Crystal & Space group & System & Theory & Remark & Result \\
\hline
Al7Fe5Dy & Imm2, no. 44 & neutral point defect Va_Al, Al-rich conditions & ML-DFT (r2SCAN) & - & formation enthalpy 2.40 eV \\
Ag$_{3}$As$_{2}$O$_{7}$ & P$\bar{4}$2$_{1}$m, No. 113 & - & ML-DFT (r2SCAN) & - & shear modulus μ 16.5 GPa \\
Cu$_{2}$ZnSiSe$_{4}$ (copper zinc silicon selenide) & I$\bar{4}$2m, No. 121 & - & ML-DFT (r2SCAN) & without LO-TO splitting & highest-frequency Γ mode without LO–TO splitting 406 cm^-1 \\
amorphous Si85Y9Ta6 oxide & - & - & ML-DFT (r2SCAN) & a learned potential made the glass & predicted E$_{g}$ including tail states 4.54 eV \\
TaSi$_{2}$(0001) covered by CuPd(110) & - & - & ML-r2SCAN+rVV10 & this method failed a lab check & separation work 4.17 J/m^2 \\
In$_{6}$WO$_{12}$ & R$\bar{3}$, No. 148 & $\mathrm{Sn_{In}}$, at the chemical potential limit most favorable to the defect & ML-r2SCAN with HSE06 band edges & further charges may be stable & energy of defect formation with the Fermi level at the gap centre -1.06 eV \\
RuAl(110) on Li2CO3(001) (zabuyelite structure) & - & - & ML-r2SCAN+rVV10 with HSE06 band edges & - & Schottky barrier height for electrons 3.80 eV \\
Ba0.5Sr0.5Hf0.5Ti0.5O3/K0.5Ag0.5NbO3 on NaTaO3(001) & - & - & an ML model of a dielectric-dependent hybrid with spin–orbit coupling & this method failed a lab check & barrier height for electrons going from Ba$_{0.5}$Sr$_{0.5}$Hf$_{0.5}$Ti$_{0.5}$O$_{3}$ to K$_{0.5}$Ag$_{0.5}$NbO$_{3}$ -1.34 eV \\
Al$_{2}$O$_{3}$ with a V$_{3}$Ni metal gate & - & - & ML-DFT (r2SCAN) & a learned potential made the glass & unrelaxed interfacial separation energy per unit area 2.55 J/m^2 \\
Al$_{6}$ON$_{5}$Cl(010) & P2$_{1}$, No. 4 & - & ML-r2SCAN+rVV10 & - & surface energy per unit area 1.14 J/m^2 \\
Pt3Sn(111) on Ta2O5(110) (B-type pentoxide structure) & - & - & ML-r2SCAN+rVV10 with HSE06 band edges & - & Schottky barrier height for electrons 2.31 eV \\
BaSr$_{2}$GaO$_{4}$F & I4/mcm, No. 140 & $\mathrm{As_{O}}$ & ML-hybrid DFT (HSE06) & further charges may be stable & (+/0) donor level above the valence band 2.55 eV \\